crystal; space group; theory; result
sodium hexahydroxostannate(IV); R-3, #148; ML-DFT-HSE06; estimated VBM–CBM gap 5.6 eV
natroxalate (disodium oxalate); -; ML-DFT-HSE06; ion-clamped dielectric constant 2.3